According to ML-r²SCAN+rVV10, SnS (No. 62) (evaluated at temperature T = 300 K) has an isotope-pure lattice thermal conductivity (LTC) of 2.50 W/(m K).
At the ML-r2SCAN level, Re2IrWO8 (No. 166) (evaluated at temperature T = 300 K) shows an isotope-pure lattice thermal conductivity (LTC) of 37 W/(m K).